ML estimates for real and hypothetical materials (not first-principles results)

Crystal  Symmetry  Method  Hole effective mass mh* [mₑ]
CoPF₆  R-3  ML-r2SCAN+U  26.5